Estimates, from a fitted model

As a reference point, La2Hf0.4Zr1.6O5Se2 has an ML-estimated static dielectric constant of 22.0.
Caption: HfFeSb unit cell. ML-estimated thermal conductivity k: 0.264 W/(cm K).